Estimates, from a fitted model

Columns: ML-estimated band gap [eV]; ML-estimated melting point T_m [kelvins]; ML-estimated thermal conductivity κ [W/(m K)]
Cd$_{3}$Bi$_{2}$(SeH$_{4}$)$_{2}$: 1.56 558 1.28
CsHo$_{2}$Cu$_{3}$S$_{5}$: 2.12 1494 0.91
Mg$_{5}$Au$_{3}$O$_{9}$F: 2.49 1535 3.77
Rb$_{4}$SbAs$_{3}$Se$_{7}$: 1.58 776 0.53
CuCS$_{0.3}$O$_{0.7}$NI$_{0.01}$: 3.76 657 1.39
CsSn$_{0.6}$Pb$_{0.4}$I$_{3}$: 1.31 780 0.302
CsLaMo$_{2}$O$_{8}$: 4.00 1445 2.11
orthorhombic CsGe$_{0.9}$Se$_{4}$Si$_{0.1}$Sm (P2$_{1}$2$_{1}$2$_{1}$): 2.27 1218 0.67
Pt$_{2}$WSe$_{2}$S$_{2}$: 1.12 1028 3.28
Cs$_{3}$YV$_{2}$O$_{8}$: 3.63 1576 1.61
tetragonal Li$_{0.22}$Cu$_{1.78}$ZnSnS$_{4}$ (I$\bar{4}$): 1.47 1228 3.19
Gd$_{2}$PbSe$_{4}$: 1.24 1642 0.87
Na2In3As3Se7: 1.87 829 0.82
Tl$_{4}$GeS$_{3}$: 1.32 756 0.55
HgS$_{0.95}$Te$_{0.05}$: 0.99 971 0.69
ZrSeO: 2.30 1999 4.91
InAg$_{2}$I$_{5}$: 2.50 613 0.440
Ag$_{0.06}$Rb$_{1.94}$Mg$_{3}$Se$_{4}$: 3.45 1397 1.16
Mn$_{3}$V$_{2}$Cr$_{2}$Sb$_{2}$O$_{14}$: 1.75 1637 2.43
LiGdSnO$_{4}$: 4.78 1880 3.30
ordered Mg$_{0.25}$Cd$_{0.5}$Zn$_{0.25}$Se: 2.45 1412 2.47
CuCl$_{0.08}$Br$_{1.92}$: 1.57 571 1.62
Co$_{2}$FeWO$_{6}$: 1.77 1579 3.15
BaNaCl$_{3}$: 7.55 953 1.05